Estimates for ideal, clean interfaces

[ML-estimated r2SCAN+rVV10] tetragonal Nb₄O₅ (101) with a fluorite-type PtIn₂ (111) overlayer: work of separation per unit area = 1.68 J/m²
[ML-estimated r2SCAN+rVV10] tetragonal Dy₂O₂Te (103) with a cubic TaIr₃ (110) overlayer (remark: this method failed a lab check: work of separation): work of separation per unit area = 2.22 J/m²
[ML-estimated r2SCAN+rVV10] R-3c LaCuO3(01-12) on I4/mmm Ba2HfS4(001) (remark: this method failed a lab check: work of separation): work of separation per unit area = 1.18 J/m²
[ML-estimated r2SCAN+rVV10] orthorhombic Y₃Ge₅ (001) with a cubic Yb (110) overlayer: work of separation per unit area = 2.19 J/m²
[ML-estimated r2SCAN+rVV10] orthorhombic Bi₂TeO₅ (100) with a chalcopyrite CaGeN₂ (001) overlayer: work of separation per unit area = 1.31 J/m²
[ML-estimated r2SCAN+rVV10] cubic KBr (110) with a D022 NbGa₃ (101) overlayer (remark: this method failed a lab check: work of separation): work of separation per unit area = 0.52 J/m²
[ML-estimated r2SCAN+rVV10] tetragonal InGaAs₂ (100) [zincblende (110)] with a tetragonal GeO₂ (110) overlayer: work of separation per unit area = 0.69 J/m²
[ML-estimated r2SCAN+rVV10] L12 CuAu₃ (110) with a cubic LaSn₃ (110) overlayer: work of separation per unit area = 2.49 J/m²
[ML-estimated r2SCAN+rVV10] orthorhombic Sb₂Se₃ (100) with a face-centered cubic Ni (100) overlayer (remark: this method failed a lab check: work of separation): work of separation per unit area = 2.47 J/m²
[ML-estimated r2SCAN+rVV10] C2/m Nb2Se(100) on P6322 BaAl2O4(0001) (remark: this method failed a lab check: work of separation): work of separation per unit area = 1.36 J/m²
[ML-estimated r2SCAN+rVV10] cubic SrPd₂ (111) with a cubic BaNbO₃ (111) overlayer: work of separation per unit area = 3.17 J/m²
[ML-estimated r2SCAN+rVV10] cubic Mo₃Ge (100) with a tetragonal Ta₂Se (001) overlayer: work of separation per unit area = 1.86 J/m²
[ML-estimated r2SCAN+rVV10] Pnma Ni2Si(100) on Pnma PtGe(011): work of separation per unit area = 2.7 J/m²
[ML-estimated r2SCAN+rVV10] hexagonal MnBi (101̄0) with a cubic TaC (100) overlayer: work of separation per unit area = 0.75 J/m²
[ML-estimated r2SCAN+rVV10] hexagonal AuSn (0001) with a WC-type MoP (101̄1) overlayer: work of separation per unit area = 2.34 J/m²
[ML-estimated r2SCAN+rVV10] trigonal Ta₂C (011̄1) with a cubic LaZn (110) overlayer: work of separation per unit area = 2.56 J/m²
[ML-estimated r2SCAN+rVV10] orthorhombic CaTiO₃ (010) with a cubic Na₂S (111) overlayer: work of separation per unit area = 0.96 J/m²
[ML-estimated r2SCAN+rVV10] AlB2-type ThNi₂ (0001) with a MAX-phase Ti₂GaN (0001) overlayer: work of separation per unit area = 4.85 J/m²
[ML-estimated r2SCAN+rVV10] cubic GaAs (111)B with a hexagonal Hf₅Ge₃ (0001) overlayer (remark: this method failed a lab check: work of separation): work of separation per unit area = 2.81 J/m²
[ML-estimated r2SCAN+rVV10] Fd-3m LaRu2(111) on Cmcm ScGe(010): work of separation per unit area = 2.04 J/m²
[ML-estimated r2SCAN+rVV10] Pa-3 RuTe2(110) on P21/m HfSe3(001): work of separation per unit area = 0.36 J/m²
[ML-estimated r2SCAN+rVV10] hexagonal NiSb (101̄1) with an antiperovskite Ti₃InN (100) overlayer: work of separation per unit area = 3.18 J/m²
[ML-estimated r2SCAN+rVV10] orthorhombic AgCuS (010) with a tetragonal Zr₃Te (100) overlayer (remark: this method failed a lab check: work of separation): work of separation per unit area = 2.44 J/m²
[ML-estimated r2SCAN+rVV10] cubic NiMnSb (111) with a fcc Rh (100) overlayer: work of separation per unit area = 4.56 J/m²